ML-r2SCAN predicts that a neutral missing nitrogen atom in W2ZrN4 (C2/m) (N-rich regime) has a defect formation energy of 2.71 eV.